compound, space group, theory, effective hole mass along the crystallographic c axis [mₑ]
orthorhombic Ba3GeAs4, "Pnma, orthorhombic", ML-r2SCAN+rVV10, 1.28